{"formula": "melt-quenched amorphous boron silicon aluminum oxide (Si/(B+Si+Al) = 0.32, Al/(B+Si+Al) = 0.28)", "xc": "ML-r2SCAN+rVV10", "remark": "a learned potential made the glass", "mean coordination of the cations": 3.65}
{"formula": "melt-quenched amorphous IGZO (Zn:In:Ga = 44:33:23)", "xc": "ML-r2SCAN+rVV10", "remark": "a learned potential made the glass", "mean coordination of the cations": 4.72}
{"formula": "melt-quenched amorphous IGZO (Zn:Ga:In = 54:35:11)", "xc": "ML-r2SCAN+rVV10", "remark": "a learned potential made the glass", "mean coordination of the cations": 4.42}
{"formula": "amorphous Al62Hf25Zr13 oxide", "xc": "ML-r2SCAN+rVV10", "remark": "a learned potential made the glass", "mean coordination of the cations": 5.32}
{"formula": "amorphous S68P32 oxide", "xc": "ML-r2SCAN+rVV10", "remark": "a learned potential made the glass", "mean coordination of the cations": 4.13}
{"formula": "melt-quenched amorphous indium lanthanum aluminum oxide (In0.52La0.38Al0.1O1.5)", "xc": "ML-r2SCAN+rVV10", "remark": "a learned potential made the glass", "mean coordination of the cations": 5.73}
{"formula": "melt-quenched amorphous silicon gallium zinc oxide (Ga/(Si+Ga+Zn) = 0.31, Zn/(Si+Ga+Zn) = 0.19)", "xc": "ML-r2SCAN+rVV10", "remark": "a learned potential made the glass", "mean coordination of the cations": 4.12}
{"formula": "melt-quenched amorphous SiAlYON (30.6 at.% Si, 3.1 at.% Al, 1 at.% Y, 60.6 at.% O and 4.6 at.% N)", "xc": "ML-r2SCAN+rVV10", "remark": "a learned potential made the glass", "mean coordination of the cations": 4.05}
{"formula": "amorphous W54Ni25Hf21 oxide", "xc": "ML-r2SCAN+rVV10", "remark": "a learned potential made the glass", "mean coordination of the cations": 5.26}
{"formula": "amorphous Si79Ba21 oxide", "xc": "ML-r2SCAN+rVV10", "remark": "a learned potential made the glass", "mean coordination of the cations": 4.69}
{"formula": "melt-quenched amorphous barium hafnium titanium aluminum oxide (Hf/(Ba+Hf+Ti+Al) = 0.26, Ti/(Ba+Hf+Ti+Al) = 0.24, Al/(Ba+Hf+Ti+Al) = 0.22)", "xc": "ML-r2SCAN+rVV10", "remark": "a learned potential made the glass", "mean coordination of the cations": 5.89}
{"formula": "amorphous Al84Ba12B4 oxynitride with 42% N", "xc": "ML-r2SCAN+rVV10", "remark": "a learned potential made the glass", "mean coordination of the cations": 4.52}
{"formula": "melt-quenched amorphous SiZrON (24.5 at.% Si, 12 at.% Zr, 44.4 at.% O and 19 at.% N)", "xc": "ML-r2SCAN+rVV10", "remark": "a learned potential made the glass", "mean coordination of the cations": 4.60}
{"formula": "melt-quenched amorphous ZrMgPON (24.7 at.% Zr, 11.4 at.% Mg, 1.9 at.% P, 54.5 at.% O and 7.4 at.% N)", "xc": "ML-r2SCAN+rVV10", "remark": "a learned potential made the glass", "mean coordination of the cations": 5.75}
{"formula": "melt-quenched amorphous tungsten calcium hafnium oxide (Ca/(W+Ca+Hf) = 0.37, Hf/(W+Ca+Hf) = 0.17)", "xc": "ML-r2SCAN+rVV10", "remark": "a learned potential made the glass", "mean coordination of the cations": 5.79}
{"formula": "melt-quenched amorphous silicon aluminum strontium oxide (Al/(Si+Al+Sr) = 0.2, Sr/(Si+Al+Sr) = 0.14)", "xc": "ML-r2SCAN+rVV10", "remark": "a learned potential made the glass", "mean coordination of the cations": 4.42}
{"formula": "melt-quenched amorphous lanthanum niobium oxide (Nb/(La+Nb) = 0.48)", "xc": "ML-r2SCAN+rVV10", "remark": "a learned potential made the glass", "mean coordination of the cations": 6.58}
{"formula": "amorphous Ba41Zr40Ta16Hf3 oxide", "xc": "ML-r2SCAN+rVV10", "remark": "a learned potential made the glass", "mean coordination of the cations": 6.43}
{"formula": "melt-quenched amorphous silicon lanthanum barium oxide (La/(Si+La+Ba) = 0.25, Ba/(Si+La+Ba) = 0.15)", "xc": "ML-r2SCAN+rVV10", "remark": "a learned potential made the glass", "mean coordination of the cations": 5.35}
{"formula": "melt-quenched amorphous IGTO (Sn:In:Ga = 61:23:16)", "xc": "ML-r2SCAN+rVV10", "remark": "a learned potential made the glass", "mean coordination of the cations": 5.68}
{"formula": "amorphous Zn57As43 oxide", "xc": "ML-r2SCAN+rVV10", "remark": "a learned potential made the glass", "mean coordination of the cations": 4.38}
{"formula": "melt-quenched amorphous WSrBaON (24.4 at.% W, 3.2 at.% Sr, 1.2 at.% Ba, 58.4 at.% O and 12.8 at.% N)", "xc": "ML-r2SCAN+rVV10", "remark": "a learned potential made the glass", "mean coordination of the cations": 5.35}
{"formula": "melt-quenched amorphous tin silicon lanthanum oxide (Si/(Sn+Si+La) = 0.27, La/(Sn+Si+La) = 0.19)", "xc": "ML-r2SCAN+rVV10", "remark": "a learned potential made the glass", "mean coordination of the cations": 5.55}
{"formula": "melt-quenched amorphous silicon hafnium calcium oxide (Hf/(Si+Hf+Ca) = 0.25, Ca/(Si+Hf+Ca) = 0.04)", "xc": "ML-r2SCAN+rVV10", "remark": "a learned potential made the glass", "mean coordination of the cations": 4.49}
{"formula": "amorphous Ta60Hf22Si18 oxide", "xc": "ML-r2SCAN+rVV10", "remark": "a learned potential made the glass", "mean coordination of the cations": 5.41}
{"formula": "melt-quenched amorphous ITZO (Sn:In:Zn = 49:37:14)", "xc": "ML-r2SCAN+rVV10", "remark": "a learned potential made the glass", "mean coordination of the cations": 5.61}
{"formula": "amorphous Lu84B8Al8 oxide", "xc": "ML-r2SCAN+rVV10", "remark": "a learned potential made the glass", "mean coordination of the cations": 5.69}
{"formula": "melt-quenched amorphous tantalum strontium niobium oxide (Sr/(Ta+Sr+Nb) = 0.29, Nb/(Ta+Sr+Nb) = 0.11)", "xc": "ML-r2SCAN+rVV10", "remark": "a learned potential made the glass", "mean coordination of the cations": 6.18}
{"formula": "melt-quenched amorphous SiHfBON (29.6 at.% Si, 5.7 at.% Hf, 2.7 at.% B, 36.6 at.% O and 25.4 at.% N)", "xc": "ML-r2SCAN+rVV10", "remark": "a learned potential made the glass", "mean coordination of the cations": 4.15}
{"formula": "amorphous La62Si29Zr9 oxide", "xc": "ML-r2SCAN+rVV10", "remark": "a learned potential made the glass", "mean coordination of the cations": 6.14}
{"formula": "melt-quenched amorphous lanthanum gallium indium oxide (La0.61Ga0.26In0.13O1.5)", "xc": "ML-r2SCAN+rVV10", "remark": "a learned potential made the glass", "mean coordination of the cations": 5.84}
{"formula": "amorphous W81Bi19 oxynitride with 50% N", "xc": "ML-r2SCAN+rVV10", "remark": "a learned potential made the glass", "mean coordination of the cations": 5.16}